Compound; Functional; Remark; Result
RbCaF3 (110) [Pm-3m] covered by CuAl2 (211) [I4/mcm]; ML-r2SCAN+rVV10; this method failed a lab check; separation work 0.84 J/m2
Mo(110) on BAs(110) (zinc blende structure); ML-r2SCAN+rVV10 with HSE06 band edges; -; φBn 1.40 eV